Approximate values: calculated results with some random noise added.

Our approximate hybrid DFT (HSE06) estimate of the pairing energy (Fermi level in the middle of the gap, energy cost of separating the pair) for the N<sub>O</sub>-Si<sub>Hf</sub> associate in tetragonal Hf1 O4 Si1 (I4<sub>1</sub>/amd, no. 141) is 0.6 eV.
At the approximate r2SCAN+rVV10 with HSE06 band edges level, the valence band offset (Ba<sub>2</sub>PCl relative to Si<sub>3</sub>N<sub>4</sub>) for R-3m Ba2PCl(10-14) on P31c Si3N4(10-10) is about 1.51 eV.
For N in place of As at the interface of AlAs on GaAs(001) (0.78×10¹⁴ per cm²), we find the approximate DFT (r2SCAN) dopant energy at the interface relative to that in bulk AlAs to be 0.02 eV.
The predicted grain-boundary segregation free energy ΔG<sub>seg</sub> for potassium in silver at 550 K, using approximate DFT (r2SCAN), is -0.66 eV.
[approximate hybrid DFT (HSE06)] The pairing energy (neutral defects, energy cost of separating the pair) for the Ca<sub>Zr</sub>-La<sub>Zr</sub> associate in monoclinic ZrO<sub>2</sub> (remark: the host may rearrange around Ca_Zr–La_Zr(0); the host may rearrange around Ca_Zr(0)) is 1.12 eV.
The approximate hybrid DFT (HSE06) functional places the pairing energy (neutral defects, energy cost of separating the pair) for the V<sub>Zr</sub>-H<sub>i</sub> associate in monoclinic Hf1 O4 Zr1 (Pc, no. 7, ordered alloy structure) (remark: the host may rearrange around v_Zr–H_i(0); v_Zr(0) can rearrange into a lower defect; the host may rearrange around v_Zr(0); v_Zr can rearrange into a lower defect) at about 4.80 eV.
As for vacancy-assisted diffusion of substitutional F on O sites in trigonal La2 O3 (P-3m1, no. 164, hexagonal, q = +1) (remark: At the highest saddle the closed shell isn't the lowest electronic state; In r2SCAN a state with 2 unpaired electrons is lower at the lowest form or the saddle, and no path was calculated in it), the highest saddle-point energy for solute jumps with approximate hybrid DFT (HSE06) comes out at 2.27 eV.
The value we adopt for the approximate hybrid DFT (HSE06) pairing energy (Fermi level in the middle of the gap, energy cost of separating the pair) of the As<sub>Te</sub>-V<sub>Te</sub> associate in zinc-blende CdTe (F-43m, no. 216) is about 0.63 eV.
For the C<sub>O</sub>-Cl<sub>O</sub> associate in baddeleyite (ZrO<sub>2</sub>) (remark: a level of C_O–Cl_O may be missing), the pairing energy (neutral defects, energy cost of separating the pair) expected from approximate hybrid DFT (HSE06) is about 2.46 eV.
The approximate DFT (r2SCAN) pairing energy (As<sub>N</sub><sup>+</sup> + As<sub>N</sub><sup>+</sup> -> (As<sub>N</sub>-As<sub>N</sub>)<sup>2+</sup>, energy cost of separating the pair) for the As<sub>N</sub>-As<sub>N</sub> associate in wurtzite GaN is about 1.0 eV.
The approximate DFT (r2SCAN) prediction for the transition level ε(2+/+) measured from the VBM of S on C's site next to interstitial C in C (Fd-3m) is 0.2 eV.
According to approximate hybrid DFT (HSE06), the transition level ε(4+/2+) measured down from the CBM for the C<sub>O</sub>-C<sub>O</sub> associate in monoclinic ZrO<sub>2</sub> (P2<sub>1</sub>/c, no. 14) (remark: a level of C_O–C_O may be missing) equals about 3.2 eV.
With the approximate hybrid DFT (HSE06) functional, the change in band lineup (In<sub>0.5</sub>Ga<sub>0.5</sub>P minus GaAs) for B in place of Ga or In at the interface of In0.5Ga0.5P on GaAs(001) (1.56×10¹⁴ per cm²) works out to 0.01 eV.
The table lists the approximate hybrid DFT (HSE06) transition level ε(0/-) measured from the VBM for Ca on Al's site next to Mg on Al's site in alpha-Al2O3 (R-3c) as about 1.11 eV.
The approximate hybrid DFT (HSE06) pairing energy (neutral defects, energy cost of separating the pair) for the V<sub>O</sub>-V<sub>O</sub> associate in cubic Sc<sub>2</sub>O<sub>3</sub> is about 0.37 eV.
With the approximate DFT (r2SCAN) functional, the E<sub>seg</sub> per defect for a Σ3(112) grain boundary in W with B in hole 1 and Si for its tight atom, in a 2-fold cell works out to about -0.6 eV.
The short answer is that the approximate DFT (r2SCAN) Q<sub>d</sub> for Ni migration by the vacancy mechanism in Ru (P63/mmc, hcp, on Ru's site, paired with a vacancy of Ru) is about 5.37 eV.
For the valence band offset (AlAs relative to GaAs) for the interface of AlAs on GaAs(001), the approximate hybrid DFT (HSE06) value is -0.54 eV.
